Surrogate-model predictions for real and hypothetical materials:

Compound	Symmetry	Method	Result
K3Tl2InO6	#12	ML-r²SCAN shifted to the HSE06 gap	ideal PCE at 0.5 μm absorber thickness (direct transitions only) 5 %
YAg4Mg	#216	ML-DFT (r2SCAN)	bulk modulus (K) 86 GPa
TbMo2AsO9	C2/c	ML-DFT (r2SCAN)	electron effective mass for density of states calculations 4 m₀
Hf2CuAu	#99	ML-DFT (r2SCAN)	elastic anisotropy index Aᵁ 0.7
PbIr2O6	#123	ML-hybrid DFT (HSE06)	mean atomic volume 13 A^3/atom
La5MgGaGe2	C2/m	ML-DFT (r2SCAN)	estimated electronic band gap Eg with SOC included 0.0 eV
Ba2CoSn3	#69	ML-DFT (r2SCAN)	reflectivity (450 nm) 40 %
Ti2SiNiSb4	#115	ML-DFT (r2SCAN)	ε2 at 3 eV excluding the intraband (Drude) term 22
NdMg2As	I4/mmm	ML-DFT (r2SCAN)	second-order elastic constant C33 100 GPa
Ga2SiS	Pc	ML-r²SCAN+rVV10 and r²SCAN	piezoelectric coefficient d33 maximized over crystal orientation 4 pC/N
Ra3Mn2IrO9	P63mc	ML-r²SCAN+U	estimated electronic band gap Eg with SOC included 0.4 eV
CaPd4Sn6	#121	ML-DFT (r2SCAN)	ν 0.39